Surrogate-model predictions

compound; functional; remark; work of separation [J/m2]
I41/amd YSi2(001) on a C2/m TiO(201) substrate; ML-estimated r²SCAN+rVV10; -; 2.42
Pbcn Mo2C(010) on a Pm-3m TiIr3(111) substrate; ML-estimated r²SCAN+rVV10; -; 5.08
I-42d ZnSnAs2(100) on an I-4 ZnIn2Se4(100) substrate; ML-estimated r²SCAN+rVV10; -; 1.33
RuAl(110) coating on TiB(210); ML-estimated r²SCAN+rVV10; this method has passed no lab check, and failed one on pairs that react; 4.55
Pnma PtSi(011) on a P212121 BaGeO3(001) substrate; ML-estimated r²SCAN+rVV10; this method failed a lab check: work of separation; 1.42
P63mc BeO(11-20) on a R-3m RbSmSe2(10-14) substrate; ML-estimated r²SCAN+rVV10; -; 0.43
Pnma Cr3C(010) on a P-62m TaN(10-10) substrate; ML-estimated r²SCAN+rVV10; -; 5.19
C2/m CoGe(001) on a P63/mmc AlTi4N3(0001) substrate; ML-estimated r²SCAN+rVV10; -; 4.59
Pnma SrGd2O4(100) on a R-3m BaSiF6(11-20) substrate; ML-estimated r²SCAN+rVV10; -; 0.36
Fm-3m Pt(111) on a P4/mmm TiAl(110) substrate; ML-estimated r²SCAN+rVV10; -; 5.25
Im-3m Li(110) on an I41/amd YSi2(103) substrate; ML-estimated r²SCAN+rVV10; -; 1.72
Pm-3m SrTl(111) on a F-43m BeTe(110) substrate; ML-estimated r²SCAN+rVV10; this method failed a lab check: work of separation; 0.59
Fm-3m BaF2(111) on a P63/mmc SrCuAs(10-12) substrate; ML-estimated r²SCAN+rVV10; -; 0.63
I4/mmm La2BiO2(101) on P-3m1 Ho2O2Se(01-11); ML-estimated r²SCAN+rVV10; this method failed a lab check: work of separation; 1.31
I4/mmm NbGa3(112) on P63/m Nb3Te4(10-10); ML-estimated r²SCAN+rVV10; -; 1.54
Zr(0001) coating on B-terminated ZrB2(0001); ML-estimated r²SCAN+rVV10; this method has passed no lab check, and failed one on pairs that react; 7.97
Fm-3m ScSe(100) on a P6/mmm AlB2(10-12) substrate; ML-estimated r²SCAN+rVV10; -; 1.95
P-6m2 ZrTe(11-20) on a Fm-3m Ca(111) substrate; ML-estimated r²SCAN+rVV10; -; 1.51
Ibam Ba2ZnSb2(110) on a R-3m RbSmSe2(10-14) substrate; ML-estimated r²SCAN+rVV10; -; 0.44
Fm-3m NdSe(100) on Cmcm BaZnOS(010); ML-estimated r²SCAN+rVV10; this method failed a lab check: work of separation; 0.71
Pm-3m RuAl(110) on P63/mmc MgMoN2(10-10); ML-estimated r²SCAN+rVV10; this method failed a lab check: work of separation; 2.17
Im-3m Cs(110) on Fd-3m HfW2(110); ML-estimated r²SCAN+rVV10; -; 1
Fd-3m LaRh2(110) on a Fm-3m Yb(110) substrate; ML-estimated r²SCAN+rVV10; -; 2.48
Sn(100) coating on rutile-structured GeO2(100); ML-estimated r²SCAN+rVV10; this method failed a lab check: a work of adhesion's change between two substrates; 0.44
P63/mmc Er(10-11) on a Pm-3n V3Si(100) substrate; ML-estimated r²SCAN+rVV10; -; 3.42
Fm-3m Pb(111) on a P6/mmm LaCu2(0001) substrate; ML-estimated r²SCAN+rVV10; -; 1.73
P6/mmm YGa2(0001) on Cmcm CaSO4(001); ML-estimated r²SCAN+rVV10; this method failed a lab check: work of separation; 0.72
Fd-3m ZnAl2O4(100) on a P-3m1 MgBe2N2(10-11) substrate; ML-estimated r²SCAN+rVV10; -; 1.56
Cmcm CaAg(010) on a Pm-3m ErMg(100) substrate; ML-estimated r²SCAN+rVV10; -; 1.38
I4/mmm SrGa4(103) on I-42d CuInSe2(101); ML-estimated r²SCAN+rVV10; this method failed a lab check: work of separation; 0.93
Pm-3m NdCd(100) on a P-62m Pt2Ge(10-10) substrate; ML-estimated r²SCAN+rVV10; -; 4
Pm-3m LaPb3(100) on a P63/mmc Ti2AlN(0001) substrate; ML-estimated r²SCAN+rVV10; -; 2.87